Compound  Symmetry  Theory  Minimum plasma frequency [eV]
rhombohedral Sc₂Ru₃Au  R-3m  ML-r2SCAN meta-GGA  3.35
tetragonal Ti₂MnAg₉  P4/mmm  ML-r2SCAN meta-GGA  2.93
hexagonal Sr₂CaP₆Pd₆  P6/mmm  ML-r2SCAN meta-GGA  3.02
rhombohedral Nb₂Ni₉Au  R-3  ML-r2SCAN meta-GGA  2.20
monoclinic Ti₈C₃N₄  C2/m  ML-r²SCAN+rVV10  3.28
tetragonal Y₅Cu₂Ag₃Al₁₅  I4mm  ML-r2SCAN meta-GGA  2.47
tetragonal Sc₂OsCuC  P4/mmm  ML-r2SCAN meta-GGA  3.81
tetragonal LaPt₂AsSi  P4/nmm  ML-r2SCAN meta-GGA  2.42
trigonal Mn₄In₈SnC₃  P-3m1  ML-r2SCAN meta-GGA  1.83
tetragonal Ni₂CoPt  I-4m2  ML-r2SCAN meta-GGA  5.78
rhombohedral Ni₃PdSi₄  R-3m  ML-r2SCAN meta-GGA  4.70
monoclinic CaGa₂Sn  P2₁/m  ML-r2SCAN meta-GGA  2.19
tetragonal LaNiRhSnSb  P4/nmm  ML-r2SCAN meta-GGA  3.33
TaAl3Ge2Ru10  R-3m  ML-r2SCAN meta-GGA  2.72
tetragonal La₆AuNi  I4/mmm  ML-r2SCAN meta-GGA  2.44
triclinic Pr₂Ni₃Zn₄Bi  P-1  ML-r2SCAN meta-GGA  2.29
monoclinic Mg₈Ru₂Au  C2/m  ML-r2SCAN meta-GGA  3.12
SrAl4Ge4  P42/nmc  ML-r2SCAN meta-GGA  1.49
orthorhombic TiRh₃Al₂  Cmme  ML-r2SCAN meta-GGA  2.48
Mg2HfZn6  Immm  ML-r2SCAN meta-GGA  4.54
orthorhombic Cr₂BY  Cmcm  ML-r2SCAN meta-GGA  1.00
MgTi3Rh4  R-3m  ML-r2SCAN meta-GGA  3.41
NdAuMo  P-62m  ML-r2SCAN meta-GGA  2.26
monoclinic Ag₃TeBa  P2₁/m  ML-r²SCAN+rVV10  1.41
monoclinic CeFe₆As₁₃  C2/m  ML-r2SCAN meta-GGA  0.47
tetragonal Ca₄YSe₅  I4/m  ML-r²SCAN+rVV10  2.58
orthorhombic Sr₂AlFe₃Si₂Ge₂  Amm2  ML-r2SCAN meta-GGA  1.39
monoclinic Zr₄Nb₂Ge₃C₃  C2/c  ML-r2SCAN meta-GGA  3.25
Zn2Ga7Al12  P-6  ML-r2SCAN meta-GGA  7.15
orthorhombic Mn₄BeAl₇ZnCo₄Mo  Pmm2  ML-r2SCAN meta-GGA  1.63
InGa3Ru6Pt8  C2/m  ML-r2SCAN meta-GGA  2.29
tetragonal La₃Mn₁₀Co₃As₁₄  P4/nmm  ML-r2SCAN meta-GGA  0.72